Rough figures, taken from calculations and perturbed at random

1. 2H-AlN, Y_Al substitutional defect paired with Li substituting for Al at nearest-neighbour distance: approximate HSE06 energy lowering upon pairing, Li_Al(-2) + Y_Al(0) → Li_Al–Y_Al(-2) 0.21 eV